# A fitted model's guesses for real and hypothetical materials (not first-principles results)

With ML-HSE06, we obtain for LiHgCl3(201) (Pnma) (from the bulk band edges) an ionisation energy of 8.1 eV.